Within ML-r²SCAN+rVV10 with HSE06 band edges, P-3m1 PtSe2(0001) on C2/c Nb2O5(100), fit 2 (remark: this method failed a lab check) is found to have a Schottky barrier height for electrons of 0.50 eV.
SrInSnH (P3m1) was studied in ML-hybrid DFT (HSE06), where its estimated band gap E_g equals 0.77 eV.
Within an ML model of the study of a defect (r²SCAN+rVV10, against HSE06's band edges), the zinc interstitial (Zn(i)) in TiS3 (#11) (remark: further charges may be stable) is found to have a mid-gap defect formation energy in the most favourable chemical-potential limit of 1.93 eV.
Within ML-hybrid DFT (HSE06), amorphous As48Y45Ti7 oxide (remark: a learned potential made the glass) is found to have an estimated band gap including tail states of 4.73 eV.
Within ML-r²SCAN+rVV10, Re(10-10) deposited on c-BN(110) (remark: this method failed a lab check) is found to have a work of interfacial separation of 2.39 J m-2.
Interstitial K in Hf3SiO8 (P-43m) was studied in an ML model of the study of a defect (r²SCAN, against HSE06's band edges) (remark: further charges may be stable), where its mid-gap defect formation energy in the most favourable chemical-potential limit equals 7.79 eV.
RbPaP2 (#194) was studied in ML-DFT (r2SCAN), where its estimated band gap E_g equals 1.46 eV.
Within ML-r²SCAN+rVV10, amorphous Hf35Zr30Ti28Ta7 oxide (remark: a learned potential made the glass) is found to have a ΔE_f of -3.54 eV/atom.
Ca2Hf5O12 (#1) was studied in ML-DFT (r2SCAN), where its static relative permittivity equals 19.2.
The (101) surface of VGeO4 (I41md) (from the bulk band edges) was studied in ML-hybrid DFT (HSE06), where its VBM depth below vacuum equals 7.72 eV.
a film of Sr(111) on NaTaO3(010) (orthorhombic perovskite structure) was studied in ML-r²SCAN+rVV10 (remark: this method failed a lab check), where its work of separation (WoS) equals 1.05 J m-2.
Pd and Ba on each other's sites in BaPd2Cd2 (I4/mmm) (charge: 0) was studied in ML-DFT (r2SCAN), where its E_f (close antisite pair) equals 3.76 eV.
LaPSe3S (P-1) was studied in ML-r²SCAN+rVV10, where its conduction-band effective mass equals 0.91 m_e.
Within ML-r²SCAN+rVV10 with HSE06 band edges, 1L-Bi2Te3 in contact with Ir(110) (remark: this method failed a lab check) is found to have a Schottky barrier height for electrons of -0.52 eV.
Within ML-DFT (r2SCAN), Si4In21 (#64) is found to have a bare plasma frequency ω_pl of 4.20 eV.
crystalline Hf3YN4/a-HfO2 was studied in ML-DFT (r2SCAN) (remark: a learned potential made the glass; this method failed a lab check), where its metal gate effective work function equals 3.37 eV.